Read every value below as a machine-learned estimate of what the stated method would give, not as a calculation or measurement. Some random noise has been added.

For a system consisting of the interface between Ni(111) and Si3N4(0001) (α-silicon nitride type) containing 1.3e15 fluorine atoms per square centimetre (remark: not checked against measurements), the ML-r²SCAN work of adhesion (energy per area to part the interface into relaxed surfaces, leaving the impurity where the energy is lower) is 1.5 J m-2.
As for an interface between Nb3Ga2 and Si(110) containing the phosphorus-on-Si substitution (remark: an idealized interface), the interface segregation energy (referenced to the dopant inside the semiconductor, negative if the best interface site attracts it) with ML-r²SCAN comes out at -1.1 eV.
The dopant segregation energy for the gallium-on-Si substitution in the interfacial region of ErS/Si(111) (remark: an idealized interface), according to ML-r²SCAN, is about -0.56 eV.
The short answer is that the ML-r²SCAN best-site segregation energy (interface minus semiconductor interior) for boron on a host lattice site at the junction of BaGe6 and Si(100) (remark: an idealized interface) is about -0.3 eV.
For C at the O position complexed with Y at the Cu position (C_{O}–Y_{Cu}) in cuprite cuprous oxide, the binding energy (positive if they attract) (between neutral defects) expected from ML-HSE06 is about 1.35 eV.
If ML-HSE06 is used for a Ga_Si-S_Ge pair in zinc-blende Si₀.₅Ge₀.₅ (ordered alloy phase), the resulting E_bind for neutral pair from neutral constituents (positive = bound) is 2.0 eV.
ML-HSE06 | a niobium–platinum defect pair (Nb$_\text{i}$–Pt$_\text{i}$) in wurtzite gallium nitride | E$_b$ (neutral pair from neutral constituents, positive means attraction) | about 2.4 eV
For the (Ti_Hf–As_O) defect complex in monoclinic HfO2, the binding energy Eb (positive = bound) for neutral pair from neutral constituents at the ML-HSE06 level of theory is 0.36 eV.
For the In(101)/ZrO2(001) (baddeleyite type) junction incorporating 4.5 atoms of boron per square nanometre (remark: not checked against measurements), we find the ML-r²SCAN work of separation (relaxed separated slabs minus the joined interface, per unit area, with the impurity on its preferred side) to be about 0.1 J m-2.
ML-HSE06 binding energy (energy released on pairing) for neutral pair from neutral constituents for Hf on In's site next to interstitial Ag in zinc-blende InP (F-43m): 0.5 eV.
We consider interstitial Cr next to interstitial Mn in bixbyite In2O3 (Ia-3), for which the ML-HSE06 binding energy (positive if they attract) (between neutral defects) is about 1.9 eV.
